Neither calculated nor measured, every value below is a machine-learned model's estimate of what the named method would find. Some random noise has been added.

What does ML-DFT-HSE06 give for the pair binding energy (positive if bound) for neutral defects of a C–Co defect pair ($\mathrm{C_{i}}$–$\mathrm{Co_{i}}$) in quartz-type GeO$_2$? 4.04 eV.
Within the ML-DFT-HSE06 approximation, the E_bind (positive = bound) for neutral pair from neutral constituents for B on C's site next to Zn on C's site in C (Fd-3m) takes the value about 1.7 eV.
We consider the vacancy-W pair (VZr–WZr) in hafnium zirconate (#7, modeled as an ordered alloy), for which the ML-DFT-HSE06 complex binding energy (energy released on pairing) for neutral pair from neutral constituents is 2.88 eV.
For an In–Nb defect pair (In_{N}–Nb_{N}) in sinoite (Si2N2O), the ML-DFT-HSE06 pair binding energy for neutral defects (positive if bound) is about 0.0 eV.
When C on W's site next to interstitial W in 2H-WSe2 (P63/mmc) is treated with ML-DFT-HSE06, the binding energy for neutral defects (isolated defects minus complex) is 6.11 eV.
For the binding energy for neutral pair from neutral constituents (energy released on pairing) of B on In's site next to interstitial vanadium in InGaZnO4 (P2/m, an ordered alloy), ML-DFT-HSE06 yields about 3.01 eV.
The ML-DFT-HSE06 binding energy Eb for neutral pair from neutral constituents (energy cost of separating the pair) for As_N–Te_N in β-trisilicon tetranitride is 0.59 eV.
For the binding energy (positive if they attract) (between neutral defects) of a chromium–hydrogen defect pair (Cr_i–H_i) in 2H-WSe2 (P6_3/mmc), ML-DFT-HSE06 yields 0.4 eV.
Within ML-DFT-HSE06, the binding energy (positive if they attract) (between neutral defects) for the S_F–S_i complex in cubic CaF2 comes to 2.4 eV.
System: beryllium at the zinc position complexed with vanadium at the zinc position in wurtzite zinc oxide; functional: ML-DFT-HSE06; binding energy (positive if they attract) (between neutral defects): about 0.9 eV.
ML-DFT-HSE06 | Ga on Sr's site next to S on O's site in tetragonal SrTiO3 (I4/mcm) | association energy for neutral pair from neutral constituents (isolated defects minus complex) | about 2.1 eV
The binding energy (positive if they attract) (between neutral defects) for the B_i–Mn_i center in alpha-Al2O3, according to ML-DFT-HSE06, is about 2.3 eV.
